Neural-network predictions for possibly hypothetical materials (not calculations)

crystal, symmetry, case, functional, remark, result
Sr2FeBi3O8, P21, -, "ML-r2SCAN+U, with HSE06's ε∞", -, static k value 19.3
K5Ti2SeN3O5, P-1, -, ML-r²SCAN, -, static k value 9.2
RbNa2VSe4, Ama2, Ba on Rb's site, ML-r2SCAN with HSE06 band edges, further charges may be stable, ε(0/+1) − Ev 1.47 eV
a-Si0.56Ti0.44O2, -, -, ML-r2SCAN+rVV10, a learned potential made the glass, material density 2.76 g/cm3
La2Rh3Ge, Pmm2, -, ML-r²SCAN, -, ωp 3.14 eV
Ti2TeSe10, I4mm, -, ML-r2SCAN+rVV10, -, B0 24.2 GPa
HgS (mercury(II) sulfide), P63mc, "Hg vacancy (Vac_Hg) diffusion, ion charge: 2, path: the easiest", ML-r2SCAN on a learned potential's paths, -, migration energy barrier 0.65 eV
(101)-oriented Sr3Ag8TiNb3O13 surface, C2, -, ML-r²SCAN, -, surface energy 0.91 J/m²
Mg3Te2Se, Cc, "interstitial Se, in the growth that favours it most", ML-r2SCAN+rVV10 with HSE06 band edges, further charges may be stable, energy of defect formation with the Fermi level at the gap centre 2.10 eV
Cu2CdO4, I41/a, -, ML-r²SCAN, -, high-frequency dielectric constant 9.5
Ta4MnNiSe8O4, P-1, -, ML-r2SCAN+rVV10, -, B0 46.0 GPa
amorphous Al5Ba19Co45Ni31 alloy, -, -, ML-r²SCAN, a learned potential made the glass, material density 6.65 g/cm3
ZnWO4 (zinc tungsten oxide), P2/c, "(010) surface, from the bulk band edges", ML-r²SCAN, -, VBM depth below vacuum 7.41 eV
"Ru3Hf on a-HfO2, interfacial oxygen 4.5 nm⁻²", -, -, ML-r²SCAN, a learned potential made the glass; this method failed a lab check, effective work function (EWF) 4.44 eV
Li3Hg2Zn7In3S15, Cm, -, ML-HSE06 with spin–orbit coupling, -, electron band mass 0.252 m0
"P63mc ZnS(10-10) [4H polytype] on Fd-3m Ge(110), fit 4", -, -, ML-r2SCAN+rVV10 with HSE06 band edges, -, valence-band edge of ZnS above that of Ge -2.02 eV